Approximate values: calculated results with some random noise added.

If you need the migration barrier (in all three dimensions) for migration of the Sb interstitial in bixbyite yttrium sesquioxide (q = +5) (remark: r2SCAN's barrier changed by -0.42 eV from the smaller supercell to the larger, so it may not be converged in the cell's size; In r2SCAN a form with the displaced host atom further from the guest, or the host further rearranged, lies up to 0.3 eV below the lowest compact form), approximate r2SCAN gives about 1.78 eV.
Next is interfacial Sc occupying Al or In lattice sites in the In0.5Al0.5As/InP(001) heterostructure (0.72×10¹⁴ atoms/cm²), where approximate r2SCAN puts the shift of the band offsets (In0.5Al0.5As less InP) at about -0.01 eV.
Using approximate r²SCAN+rVV10 with HSE06 band edges, we find that the hole barrier for a LaSe (100)/Bi2MgO6 (100) stack (remark: this method failed a lab check: a barrier's change between two metals on one substrate) is about 2.36 eV.
System: the complex formed by a Na-on-Sn substitution and a K-on-Sn substitution in romarchite (tin(II) oxide); functional: approximate HSE06; binding energy (positive if they attract) (between neutral defects): -0.76 eV.
Within approximate HSE06, the binding energy (positive if they attract) (between neutral defects) for the complex formed by a Na-on-Sr substitution and a Na-on-Sr substitution in antiferrodistortive strontium titanium trioxide (remark: sensitive to the host's soft mode; the perfect host can distort, which the reference lacks; the host may rearrange around Na_Sr–Na_Sr(0)) comes to about 0.74 eV.
For the valence offset (film less substrate) of the Bi2MoO6 (110)/KN3 (112) interface, approximate r²SCAN+rVV10 with HSE06 band edges yields -0.95 eV.
Entry for the complex formed by a Hf-on-Zr substitution and a Ge-on-Zr substitution in baddeleyite (zirconium(IV) oxide): approximate HSE06 metastable transition level below conduction band (-1/-2) = about 1.83 eV.
Using approximate r²SCAN+rVV10 with HSE06 band edges, we find that the hole barrier from the lower sheet into the upper for monolayer Mo0.25W0.75S2 stacked on monolayer MoTeS (remark: this method failed a lab check: barrier for holes) is -0.3 eV.
Question: For WTeSe on PtSTe (remark: this method failed a lab check: barrier for holes), what is the hole barrier from the lower sheet into the upper in approximate r²SCAN+rVV10 with HSE06 band edges? Answer: about 0.30 eV.
Evaluating the migration barrier (in all three dimensions) for diffusion of N-site As via N vacancies in gallium mononitride (q = +1) with approximate r2SCAN gives 4.60 eV.
Using approximate HSE06, we find that the binding energy (positive if they attract) (Ga_As(0) + N_As(0) → Ga_As–N_As(0)) for the complex formed by a N-on-As substitution and antisite Ga on the As sublattice in gallium monoarsenide is -0.12 eV.
We report the approximate r²SCAN+rVV10 with HSE06 band edges electron barrier for I41md TaAs(101) on F-43m InAs(110) (remark: this method failed a lab check: a barrier's change between two metals on one substrate) as -0.6 eV.
System: migration of the In interstitial in hexagonal lanthanum sesquioxide (q = +1); functional: approximate r2SCAN; migration barrier (within the (0 0 1) plane): 0.62 eV.
For migration of the F interstitial in monoclinic hafnium(IV) oxide (q = +1) (remark: The r2SCAN search in 96 sites also met a path whose top is at only about 1.8 eV; At the highest saddle the closed shell isn't the lowest electronic state; If the spin changes on the way, to 2 unpaired electrons, the barrier in r2SCAN could be as low as 1.86 eV; If the spin changes on the way, to 2 unpaired electrons, the barrier in HSE06 could be as low as 2.31 eV), we find the approximate r2SCAN upper bound on the migration barrier (in all three dimensions) to be 2.89 eV.
Approximate r2SCAN partition energy (inside AlAs less inside GaAs) for P_As at the AlAs/GaAs(001) interface (1.56×10¹⁴ atoms/cm²): -0.04 eV.
